Estimates for ideal, clean interfaces

Fm-3m Th(111) on Pnma LaGaO3(110) by ML-estimated r²SCAN+rVV10 (remark: this method failed a lab check: work of separation) -> work of interfacial separation 2.26 J m-2
hexagonal Zn(0001)/rhombohedral RbHoSe2(10-11) interface by ML-estimated r²SCAN+rVV10 (remark: this method failed a lab check: work of separation) -> work of interfacial separation 0.45 J m-2
orthorhombic SrHfO3(010)/cubic KTaO3(110) interface by ML-estimated r²SCAN+rVV10 -> work of interfacial separation 1.32 J m-2
perovskite KMgH3(100)/PbFCl-type LaSF(001) interface by ML-estimated r²SCAN+rVV10 -> work of interfacial separation 0.24 J m-2
cubic LaPd3(100)/cubic RbCl(100) interface by ML-estimated r²SCAN+rVV10 (remark: this method failed a lab check: work of separation) -> work of interfacial separation 0.43 J m-2
P6/mmm MgB2(0001) on P21/m MoTe2(001) by ML-estimated r²SCAN+rVV10 -> work of interfacial separation 0.85 J m-2
Pm-3m VIr3(100) on I4/mmm Tb2O2Te(102) by ML-estimated r²SCAN+rVV10 (remark: this method failed a lab check: work of separation) -> work of interfacial separation 2.17 J m-2
I4/mcm Mo5Si3(100) on Pm-3m LiTl(100) by ML-estimated r²SCAN+rVV10 -> work of interfacial separation 2.08 J m-2
Fm-3m ThO2(110) on P-4m2 AlInP2(001) [zincblende (100)] by ML-estimated r²SCAN+rVV10 -> work of interfacial separation 1.24 J m-2
SnSe(010) (Cmcm)/tetragonal CdSnAs2(100) interface by ML-estimated r²SCAN+rVV10 -> work of interfacial separation 0.27 J m-2
Cc Cu2GeSe3(010) on Pnma LaGaO3(100) by ML-estimated r²SCAN+rVV10 -> work of interfacial separation 1.18 J m-2
cubic Cs2GeF6(111)/hexagonal AlN(0001)A interface by ML-estimated r²SCAN+rVV10 -> work of interfacial separation 1.07 J m-2
α-MoGe2(101)/cubic TiNiSn(110) interface by ML-estimated r²SCAN+rVV10 (remark: this method failed a lab check: work of separation) -> work of interfacial separation 2.84 J m-2
rock-salt ThP(100)/fcc Rh(100) interface by ML-estimated r²SCAN+rVV10 -> work of interfacial separation 3.99 J m-2
Im-3m W(100) on Fm-3m HfO2(111) by ML-estimated r²SCAN+rVV10 (remark: this method failed a lab check: work of separation) -> work of interfacial separation 2.49 J m-2
monoclinic ZrTe3(001)/cubic TmAu(110) interface by ML-estimated r²SCAN+rVV10 -> work of interfacial separation 1.54 J m-2
cubic Ca3BiN(110)/tetragonal CuInSe2(110) interface by ML-estimated r²SCAN+rVV10 -> work of interfacial separation 1.12 J m-2
rhombohedral Ti5Al2C3(0001)/tetragonal SnO2(110) interface by ML-estimated r²SCAN+rVV10 (remark: this method failed a lab check: work of separation) -> work of interfacial separation 4.33 J m-2
Cmcm CaAg(001) on P63/mmc VP(10-10) by ML-estimated r²SCAN+rVV10 -> work of interfacial separation 1.8 J m-2
trigonal Sb2Te(0001)/CsCl-type ThTe(110) interface by ML-estimated r²SCAN+rVV10 -> work of interfacial separation 1.03 J m-2
hexagonal Re(0001)/monoclinic HfO2(10-1) interface by ML-estimated r²SCAN+rVV10 (remark: this method failed a lab check: work of separation) -> work of interfacial separation 1.77 J m-2
cubic Li2Se(110)/pyrochlore Lu2Sn2O7(110) interface by ML-estimated r²SCAN+rVV10 -> work of interfacial separation 0.75 J m-2
fcc Ag(110)/tetragonal FePd(001) interface by ML-estimated r²SCAN+rVV10 -> work of interfacial separation 2.65 J m-2
hexagonal NbN(10-10)/rhombohedral CuGaO2(11-20) interface by ML-estimated r²SCAN+rVV10 (remark: this method failed a lab check: work of separation) -> work of interfacial separation 0.98 J m-2